Formula & Space group & System & Theory & γ$_{surf}$ [J/m2] \\
\hline
Au$_{4}$BeCd$_{3}$ & I4/mmm, tetragonal & (103) face & ML-r2SCAN+rVV10 & 1.01 \\